compound  space group  theory  ε_2 at 1 eV excluding the intraband (Drude) term
TiPtRh2  Pma2  ML-DFT (r2SCAN)  36